Rough figures, taken from calculations and perturbed at random

o-HfO2 (Pca21), C on the O sublattice immediately neighbouring an empty O lattice site by approximate HSE06 -> binding energy (positive if they attract) (between neutral defects) 3.75 eV
β-Ga2O3 (C2/m), S_O-Li_i complex by approximate HSE06 (remark: S_O–Li_i(+5) may not be converged; S_O(+4) may not be converged; the host may rearrange around S_O(+4)) -> charge-conserving binding energy for S_O(+4) + Li_i(+1) → S_O–Li_i(+5) -1.34 eV